Furthermore, Ge1 Sb1 Se3 exhibits an ML-estimated lattice contribution to the thermal conductivity of 1.7 W/(m K).
Furthermore, cobalt aluminum oxide (Co₂₂.₀₈Al₀.₉₂O₆) exhibits an ML-estimated lattice contribution to the thermal conductivity of 4.9 W/(m K).